Estimated by a model fitted to DFT

Q: What does ML-r²SCAN+rVV10 give for Nb(110) in contact with ReB2(11−20) (rhenium diboride type) (remark: this method has passed no lab check, and failed one on pairs that react)?
A: The work of separation is 5.31 J/m².

Task: estimate the ML-r²SCAN+rVV10 result for the SrCaSi(001) (Pnma)/Ba2NF(10-14) (R-3m) interface.
Answer: work of separation 0.77 J/m²

Task: estimate the ML-r²SCAN+rVV10 result for the AgCl(100) (Fm-3m)/As2Te3(100) (C2/m) interface.
Answer: work of separation 0.38 J/m²

Task: estimate the ML-r²SCAN+rVV10 result for Pmmn RuB2(110) on I4/mmm In(110).
Answer: work of separation 1.88 J/m²

Q: What does ML-r²SCAN+rVV10 give for the NdRhO3(100) (Pnma)/InF3(10-14) (R-3c) interface?
A: The work of separation is 2.4 J/m².

Task: estimate the ML-r²SCAN+rVV10 result for Cmcm YGe3(010) on P42/n Zr3Ge(100).
Answer: work of separation 3.6 J/m²

Q: What does ML-r²SCAN+rVV10 give for P63/mmc ScTe(10-10) on R-3m Ti5Al2C3(0001)?
A: The work of separation is 1.7 J/m².

Q: What does ML-r²SCAN+rVV10 give for the Bi(01-12) (R-3m)/ScVO4(101) (I4_1/amd) interface (remark: this method failed a lab check: work of separation)?
A: The work of separation is 0.34 J/m².

Task: estimate the ML-r²SCAN+rVV10 result for I-4 Ti3Ge(110) on P6222 TaGe2(0001).
Answer: work of separation 3.41 J/m²

Task: estimate the ML-r²SCAN+rVV10 result for Al3Sc(111) on LaAlO3(10−10) (rhombohedral perovskite structure) (remark: this method failed a lab check: a work of adhesion's change between two substrates).
Answer: work of separation 1.29 J/m²

Q: What does ML-r²SCAN+rVV10 give for the W(110) (Pm-3n)/LaMg(100) (Pm-3m) interface?
A: The work of separation is 2.91 J/m².

Q: What does ML-r²SCAN+rVV10 give for the SrBi2O4(100) (C2/m)/CuAlTe2(110) (I-42d) interface?
A: The work of separation is 0.88 J/m².

Q: What does ML-r²SCAN+rVV10 give for the Ti3SiC2(0001) (P6_3/mmc)/BaHBr(001) (P4/nmm) interface (remark: this method failed a lab check: work of separation)?
A: The work of separation is 0.86 J/m².

Task: estimate the ML-r²SCAN+rVV10 result for the Be(0001) (P6_3/mmc)/Cu3Au(100) (Pm-3m) interface.
Answer: work of separation 3.54 J/m²

Task: estimate the ML-r²SCAN+rVV10 result for I222 Ag2BaSnS4(100) on R-3m Sb2Te2Se(0001).
Answer: work of separation 0.29 J/m²

Task: estimate the ML-r²SCAN+rVV10 result for the BaAg5(0001) (P6/mmm)/TeO3(10-11) (R-3c) interface (remark: this method failed a lab check: work of separation).
Answer: work of separation 3.06 J/m²

Q: What does ML-r²SCAN+rVV10 give for the MgAu(110) (Pm-3m)/LaMg3(110) (Fm-3m) interface?
A: The work of separation is 1.91 J/m².

Task: estimate the ML-r²SCAN+rVV10 result for the BaBr2(100) (Pnma)/Bi2MgO6(100) (P4_2/mnm) interface.
Answer: work of separation 0.71 J/m²

Q: What does ML-r²SCAN+rVV10 give for the Si2N2O(100) (Cmc2_1)/K2Se(111) (Fm-3m) interface?
A: The work of separation is 0.88 J/m².

Q: What does ML-r²SCAN+rVV10 give for the TiB2(10-12) (P6/mmm)/VH2(110) (Fm-3m) interface?
A: The work of separation is 3.91 J/m².

Q: What does ML-r²SCAN+rVV10 give for the Ir(111) (Fm-3m)/W(110) (Pm-3n) interface?
A: The work of separation is 5.93 J/m².

Q: What does ML-r²SCAN+rVV10 give for Fm-3m Pd(100) on P63/mmc Ru2B3(10-11)?
A: The work of separation is 4.5 J/m².

Q: What does ML-r²SCAN+rVV10 give for the CsS(011) (Immm)/AlGaAs2(112) (P-4m2) [zincblende (110)] interface?
A: The work of separation is 0.4 J/m².

Task: estimate the ML-r²SCAN+rVV10 result for the HoTl(111) (Pm-3m)/NbPd3(001) (I4/mmm) interface.
Answer: work of separation 3.3 J/m²